Within ML-r2SCAN meta-GGA, a (001)-oriented FrZn₄(BO₃)₃ surface (P2/c) (from the bulk band edges) is found to have a valence band maximum below the vacuum level of 5.32 eV.

crystalline Hf3Y on amorphous ZrO2 was studied in ML-r2SCAN meta-GGA (remark: a learned potential made the glass), where its unrelaxed W_sep equals 4.73 J/m2.

Mo3Os on c-BN(001) was studied in ML-r2SCAN with HSE06 band edges (remark: this method failed a lab check), where its φ_Bn equals 3.49 eV.

The (010) surface of AgV2(P2O7)2 (P-1) (from the bulk band edges) was studied in ML-r2SCAN+U, where its valence band maximum below the vacuum level equals 6.15 eV.

Within ML-HSE06 hybrid DFT, the (100) surface plane of Ga₂(Sb₃Te₇)(TeH) (Pnma) (from the bulk band edges) is found to have a valence band maximum below the vacuum level of 5.18 eV.

FeNi15Zn4 (P4/mmm) was studied in ML-r2SCAN meta-GGA, where its bare plasma frequency ω_pl equals 4.72 eV.

La₂RhN₃ (Immm) was studied in ML-DFT (PBEsol), where its electrical resistivity at 300 K equals 44.2 μΩ cm.

Within ML-r2SCAN+rVV10 with HSE06 band edges, hexagonal CdS (0001)A/rhombohedral YOF (0001) is found to have a valence-band offset (CdS minus YOF) of 1.43 eV.

Within ML-r2SCAN with HSE06 band edges, the TiRe/ZnS (001) interface (remark: this method failed a lab check) is found to have a φ_Bn of 1.02 eV.

amorphous As61Ta27Al12 oxide was studied in an ML model of a learned potential, where its density (d) equals 4.46 g cm⁻³.

amorphous Ge47Al44Ti9 oxide was studied in ML-r2SCAN+rVV10 (remark: a learned potential made the glass), where its tensile modulus equals 98 GPa.

Co₃Si₁₂Sn (Cm) was studied in ML-HSE06 hybrid DFT, where its predicted E_gap equals 0.00 eV.

Within ML-r2SCAN meta-GGA, SrCaBe6O8 (P21/m) is found to have an electron effective mass of 0.63 m_e.

SrNiAg (P6̄m2) was studied in ML-r2SCAN meta-GGA, where its predicted E_gap equals 0.00 eV.

Within ML-r2SCAN meta-GGA, Sc6Ga11NbO28 (C2) (remark: without LO-TO splitting) is found to have a maximum zone-center phonon frequency (no LO-TO splitting) of 779 1/cm.

Within ML-r2SCAN meta-GGA, a dilute Sb impurity in copper (Cu) is found to have a ΔH_sol (elemental solute reference) of 0.85 eV.

BaTi₆Mn₂Pb₉O₂₅ (I4₁/a) was studied in ML-r2SCAN0, where its high-frequency dielectric constant ε_∞ equals 5.34.

Within ML-DD-RSH-CAM, interstitial Li in SrLaMnTaO6 (Pc) (remark: further charges may be stable) is found to have a charge-state transition level (1+/0) referenced to the VBM of 4.76 eV.

Within ML-r2SCAN meta-GGA, Ag2InGaSe4 (I-4) (remark: without LO-TO splitting) is found to have a maximum zone-center phonon frequency (no LO-TO splitting) of 242 1/cm.

The (01-18) surface of Si2Te3 (R-3m) was studied in ML-r2SCAN+rVV10, where its electron work function equals 4.77 eV.

Within ML-r2SCAN meta-GGA, a W₃Zr/ZrO₂ gate stack (remark: a learned potential made the glass) is found to have an unrelaxed W_sep of 3.57 J/m2.

Within ML-r2SCAN meta-GGA, a pair of Lu_Y and Y_Lu antisite defects in Y₃LuN₄ (R3̄m) (charge: 0) is found to have a swap energy ΔE_swap for two nearby atoms of 0.04 eV.

Within ML-r2SCAN+rVV10, a (111̄)-oriented ZnAlGeAs₃ surface (Cm) is found to have a valence band maximum below the vacuum level of 5.23 eV.

Within ML-r2SCAN+rVV10, a (110)-oriented Sn₂GeO₄ surface (P4₂/mbc) is found to have a valence band maximum below the vacuum level of 4.86 eV.